Calculated results with some random noise added

At the approximate HSE06 level, Sn at a site normally held by Hf immediately neighbouring the Sn_Hf substitutional defect in monoclinic HfO2 shows a complex binding energy, Sn_Hf(0) + Sn_Hf(+1) → Sn_Hf–Sn_Hf(+1) of 0 eV.